Estimates from a network trained on simulations for possibly hypothetical materials.

Within ML-r2SCAN+D3, non-crystalline S54Se16As13Si10Sb7 (remark: a learned potential made the glass) is found to have a formation energy of -0.22 eV/atom. Within ML-DFT (r2SCAN), SmLiPd (P-62m) is found to have a phonon-limited resistivity at 300 K of 56 μΩ cm. ZnAl3GeN5 (Cm) was studied in ML-DFT (r2SCAN), where its shear modulus equals 120 GPa. A Ta monovacancy in hexagonal perovskite Ba5Ta4O15 (optimal growth conditions for forming the defect) was studied in ML-r2SCAN with HSE06 band edges (remark: further charges may be stable), where its formation energy with Fermi level in mid gap equals 2.38 eV.